ML estimates for known or invented materials.

LiTl2TaS4 in C2, neutral Tl vacancy, Tl-rich by ML-r2SCAN+rVV10 -> defect formation energy 2.0 eV